Estimated by a model fitted to DFT

ML-predicted hybrid DFT (HSE06) gives a complex of a S-for-Si substitution and an Au-for-C substitution in beta-SiC (remark: shallow levels aren't counted) an ε(0/-) − E_v of 1.53 eV. ML-estimated hybrid DFT (HSE06) gives a complex of a Te-for-O substitution and a P-for-Al substitution in θ-Al2O3 in C2/m (remark: shallow levels aren't counted) an ε(2+/0) − E_v of 4.24 eV.